Estimated by a model fitted to DFT

m-HfO2, P substituting for Hf immediately neighbouring the Cu interstitial by ML-predicted HSE06 (remark: shallow levels aren't counted) => +3/+2 level, VBM-referenced 2.15 eV